Surrogate-model predictions for real and hypothetical materials (not calculations)

crystal & symmetry & case & functional & remark & result \\
\hline
InAs$_{1-x}$P$_x$ (x = 0.1875)–In$_{0.5}$Al$_{0.4375}$Ga$_{0.0625}$As$_{0.4375}$Sb$_{0.5625}$ heterointerface, (001) orientation, at the in-plane lattice constant of InAs & - & - & ML-HSE06 + spin-orbit coupling & this method failed a lab check & conduction band offset of In$_{0.5}$Al$_{0.4375}$Ga$_{0.0625}$As$_{0.4375}$Sb$_{0.5625}$ with respect to InAs$_{0.8125}$P$_{0.1875}$ 0.77 eV \\
As4 Ge1 Pd1 & Imm2 & - & ML-r²SCAN & - & estimated bandgap 0.00 eV \\
Al1 C1 Fe1 Mn2 & P4/mmm & (001) surface & ML-r²SCAN & - & specific surface energy 1.83 J/m² \\
amorphous SiSnBO$_x$N$_y$ (Si:Sn:B = 51:44:5, O:N = 73:27) & - & - & ML-r2SCAN+rVV10 & a learned potential made the glass & modulus of elasticity in tension 93 GPa \\
Al4 Sr1 & P4/m & - & ML-r²SCAN & - & plasma frequency 3.96 eV \\
Cd1 S4 Zn3 & P$\bar{4}$3m & - & ML-r²SCAN & - & ion-clamped dielectric constant 5.46 \\
Co1 Cu1 F6 Na2 & P2$_1$/c & (001) surface & ML-r2SCAN+U+rVV10 & - & specific surface energy 0.69 J/m² \\
As1 Fe2 Mg1 Sb1 Se4 & R3m & - & ML-vdW-DF3-opt2 & - & estimated bandgap 0.00 eV \\
amorphous Si$_{0.77}$B$_{0.1}$P$_{0.08}$Y$_{0.05}$O$_{1.965}$ & - & - & ML-r²SCAN & a learned potential made the glass & ε$_s$ 4.24 \\
P6/mmm LaZn$_5$(10$\bar{1}$0)/I4/mmm Ba$_4$As$_2$O(001) stack & - & - & ML-r2SCAN+rVV10 & this method failed a lab check & interfacial work of separation 1.16 J/m² \\
amorphous Te$_{0.62}$Hf$_{0.25}$Ta$_{0.13}$O$_{2.065}$ & - & - & ML-r2SCAN with HSE06's shift & a learned potential made the glass; this method failed a lab check & estimated Tauc bandgap E$_g$ 3.79 eV \\
amorphous Sn$_{0.09}$In$_{0.07}$S$_{0.84}$ & - & - & ML-r2SCAN with HSE06's shift & a learned potential made the glass; this method failed a lab check & estimated Tauc bandgap E$_g$ 1.66 eV \\
K2 O6 S3 & Pnma & P-on-S substitution (P$_{S}$) & an ML model of the study of a defect (r2SCAN, against HSE06's band edges, with one trapped carrier's self-interaction removed) & further charges may be stable & defect formation energy at mid-gap under the most favorable growth conditions 1.50 eV \\
Ba2 Ir1 O6 Se1 & Fm$\bar{3}$m & - & ML-r²SCAN & without LO-TO splitting & maximum zone-center phonon frequency (no LO-TO splitting) 663 cm⁻¹ \\
LiNbO3 & P21/c & - & ML-r2SCANh & - & static k value 25.5 \\
As3 Au4 Ba12 Pb3 Sr1 Yb1 & R3 & - & ML-HSE & - & estimated bandgap 0.65 eV \\
V$_3$Pd on top of AlN(0001) & - & - & ML-r²SCAN & - & interfacial energy 2.26 J/m² \\
Ho2RhAgC & P4/mmm & - & ML-r²SCAN & - & formation enthalpy -0.57 eV per atom \\
Sc2CoSn & P4/mmm & - & ML-r²SCAN & - & K$_0$ 86 GPa \\
strontium chlorapatite (Sr$_5$(PO$_4$)$_3$Cl) & - & - & ML-r²SCAN & - & ion-clamped dielectric constant 2.79 \\
P6$_3$/mmc Co(0001)/P4$_2$/mnm TiO$_2$(100) stack & - & - & ML-r2SCAN+rVV10 & this method failed a lab check & interfacial work of separation 1.19 J/m² \\
Pm-3m NiAl(110) on F-43m ZnSe(110) & - & - & ML-r2SCAN+rVV10 with HSE06 band edges & this method failed a lab check & electron injection barrier 0.63 eV \\
Al2 Ge1 O14 S3 Zr6 & P$\bar{1}$ & H interstitial (H$_{i}$) & an ML model of the study of a defect (r2SCAN, against HSE06's band edges, with one trapped carrier's self-interaction removed) & further charges may be stable & defect formation energy at mid-gap under the most favorable growth conditions 1.16 eV \\
PdMnFe3Ga & R3m & - & ML-r²SCAN & - & K$_0$ 145 GPa \\
monolayer α-In2Se3 (octahedral In down) on Au(111) & - & - & ML-r2SCAN+rVV10 & - & unrelaxed W$_{sep}$ 0.72 J/m² \\
P$\bar{3}$m1 Pr$_2$O$_2$Se(0001)/F$\bar{4}$3m ScAuSn(110) stack & - & - & ML-r2SCAN+rVV10 & this method failed a lab check & interfacial work of separation 1.29 J/m² \\
Ge1 Li2 S4 Zn1 & I$\bar{4}$ & (102) surface & ML-r2SCAN+rVV10 & - & specific surface energy 0.67 J/m² \\
In1 Si1 Te1 & R$\bar{3}$m & I-on-Te substitution (I$_{Te}$) & ML-r2SCAN+rVV10 with HSE06 band edges & further charges may be stable & (0/1+) CTL above the VBM 0.86 eV \\
SrZrO$_3$–SrZr$_x$Sn$_{1-x}$O$_3$ (x = 0.25) heterointerface, (001) orientation, at the in-plane lattice constant of K$_{0.5}$Ag$_{0.5}$TaO$_3$ & - & - & an ML model of a dielectric-dependent hybrid + spin-orbit coupling & this method failed a lab check & valence band offset of SrZrO$_3$ with respect to SrZr$_{0.25}$Sn$_{0.75}$O$_3$ 0.21 eV \\
amorphous TaAlO$_x$N$_y$ (Ta:Al = 52:48, O:N = 69:31) & - & - & ML-r2SCAN with HSE06's shift & a learned potential made the glass; this method failed a lab check & estimated Tauc bandgap E$_g$ 3.68 eV \\
Ba1 Sc2 Se4 & Pnma & Ba self-interstitial (Ba$_{i}$) & ML-HSE & further charges may be stable & (0/1+) CTL above the VBM 1.75 eV \\
Bi1 F1 O2 Sr1 & Cmcm & - & ML-r²SCAN & - & formation enthalpy -2.55 eV per atom \\